Surrogate-model predictions for materials that may not exist.

Task: estimate the ML-r2SCAN with HSE06's shift result for amorphous 75TeO$_{2}$–13GeO$_{2}$–12SiO$_{2}$ (mol%) (remark: a learned potential made the glass; this method failed a lab check).
Answer: predicted Tauc optical gap 3.7 eV

Task: estimate the ML-r2SCAN+rVV10 result for monoclinic CsMgBrCl$_{2}$ (P2$_{1}$, No. 4).
Answer: incompressibility 21 GPa

Q: What does ML-r2SCAN with hybrid band edges give for amorphous Mg0.6Ni0.4O1 on GaN (remark: a learned potential made the glass; this method failed a lab check)?
A: The conduction band offset (CBO, the insulator relative to the semiconductor) is 1.0 eV.

Q: What does ML-r2SCAN+rVV10 give for the (401) surface of orthorhombic Pu$_{5}$Cs$_{2}$I$_{2}$ (Cmce, No. 64)?
A: The E$_{vac}$ − E$_{F}$ is 2.5 eV.

Q: What does ML-HSE06 + SOC give for the InAlAs (In fraction 0.5)–InP heterointerface grown on GaAs(001) (remark: this method failed a lab check)?
A: The valence band offset ΔE$_{v}$ (positive if lower in the second layer) is 0.2 eV.

Q: What does ML-r²SCAN give for triclinic Sr$_{2}$Li$_{6}$YbIrO$_{12}$ (P$\bar{1}$, No. 2)?
A: The effective mass of electrons is 18 mₑ.

Q: What does ML-r2SCAN+rVV10 give for the interface between Sr(111) and SnO$_{2}$(110) (rutile type) (remark: this method failed a lab check)?
A: The work of separation (WoS) is 2.8 J/m^2.

Task: estimate the ML-r2SCAN+rVV10 with HSE06 band edges result for O on Bi's site in SrMg2Bi2 (P-3m1) (remark: further charges may be stable).
Answer: acceptor ionization energy (0/-) 0.9 eV

Task: estimate the ML-r²SCAN result for the (211) surface of cubic Rh$_{2}$TaGa (Fm$\bar{3}$m, No. 225).
Answer: E$_{surf}$ 1.8 J/m^2

Task: estimate the ML-r2SCAN+U+rVV10 result for monoclinic CeMnAlBr$_{6}$ (C2, No. 5).
Answer: effective mass of electrons 30 mₑ

Q: What does ML-r²SCAN give for tetragonal La$_{2}$Pt$_{4}$Ge$_{3}$Si (P$\bar{4}$m2, No. 115)?
A: The modulus of rigidity (G) is 41 GPa.

Q: What does ML-r2SCAN+rVV10, quasi-harmonic to first order give for K2CdThS4 (P2/m)?
A: The r2SCAN-calculated average linear thermal expansivity at room temperature is 17 10⁻⁶/K.